Neural-network predictions for known or invented materials (not first-principles results).

formula & space group & functional & maximum ω$_{LO}$(Γ) [1/cm] \\
\hline
orthorhombic copper(II) hydroxyfluoride (Cu(OH)F) & No. 62 & ML-DFT-r2SCAN & 3567 \\